ML-r2SCAN+rVV10 predicts that amorphous Zr77Al15Si8 oxynitride with 50% N (remark: a learned potential made the glass) has a Young's modulus of 152 GPa.
ML-r2SCAN+rVV10 predicts that amorphous 69.3HfO2–19In2O3–11.8Ga2O3 (mol%) (remark: a learned potential made the glass) has a Young's modulus of 128 GPa.
ML-r2SCAN+rVV10 gives amorphous 43.9B2O3–56.1TiO2 (mol%) (remark: a learned potential made the glass) a Young's modulus of 62 GPa.
ML-r2SCAN+rVV10 predicts that amorphous 54.4SiO2–18.3Y2O3–27.2MgO (mol%) (remark: a learned potential made the glass) has a Young's modulus of 98 GPa.